ML estimates (not first-principles results)

amorphous Ti47Mg43Si10 oxide
functional: an ML model of a learned potential
density (d): 3.7 g/cm³

amorphous Si22S78
functional: an ML model of a learned potential
density (d): 1.8 g/cm³

amorphous Si87Sc13 oxynitride with 26% N
functional: an ML model of a learned potential
density (d): 2.6 g/cm³

melt-quenched amorphous Ge19Ga14Se55S12
functional: an ML model of a learned potential
density (d): 4.0 g/cm³

melt-quenched amorphous 28.3Al2O3–55.1GeO2–16.7La2O3 (mol%)
functional: an ML model of a learned potential
density (d): 4.1 g/cm³

melt-quenched amorphous 29Ta2O5–55.5SiO2–15.5TiO2 (mol%)
functional: an ML model of a learned potential
density (d): 4.4 g/cm³

amorphous Si79Sc11Al10 oxynitride with 9% N
functional: an ML model of a learned potential
density (d): 2.5 g/cm³

melt-quenched amorphous Si0.77Sr0.23O1.118N0.435
functional: an ML model of a learned potential
density (d): 3.1 g/cm³

melt-quenched amorphous As20Ge32Te48
functional: an ML model of a learned potential
density (d): 5.2 g/cm³

amorphous Ga53Ta47 oxynitride with 8% N
functional: an ML model of a learned potential
density (d): 5.8 g/cm³

amorphous Ga18Se82
functional: an ML model of a learned potential
density (d): 4.3 g/cm³

melt-quenched amorphous Si16Ga7Se77
functional: an ML model of a learned potential
density (d): 3.7 g/cm³

melt-quenched amorphous Si16Sb7Te77
functional: an ML model of a learned potential
density (d): 5.1 g/cm³

melt-quenched amorphous 72.6SiO2–23.6Ta2O5–3.8La2O3 (mol%)
functional: an ML model of a learned potential
density (d): 4.3 g/cm³

amorphous Si69Sr31 oxynitride with 13% N
functional: an ML model of a learned potential
density (d): 3.1 g/cm³

amorphous Si70Sc19Al11 oxynitride with 36% N
functional: an ML model of a learned potential
density (d): 2.9 g/cm³

melt-quenched amorphous Si0.97Sc0.03O1.648N0.225
functional: an ML model of a learned potential
density (d): 2.4 g/cm³

melt-quenched amorphous Ge24As12S64
functional: an ML model of a learned potential
density (d): 2.6 g/cm³

amorphous Si20Ge22Sb58
functional: an ML model of a learned potential
density (d): 5.2 g/cm³

melt-quenched amorphous Ge31Si9S60
functional: an ML model of a learned potential
density (d): 2.8 g/cm³

amorphous La45Ta33Si22 oxynitride with 40% N
functional: an ML model of a learned potential
density (d): 6.1 g/cm³

melt-quenched amorphous 78.8SiO2–15.2Al2O3–6.1Nb2O5 (mol%)
functional: an ML model of a learned potential
density (d): 2.5 g/cm³

melt-quenched amorphous As38Si6Se47S9
functional: an ML model of a learned potential
density (d): 3.9 g/cm³

melt-quenched amorphous Si0.56Y0.3Sc0.14O1.273N0.338
functional: an ML model of a learned potential
density (d): 3.6 g/cm³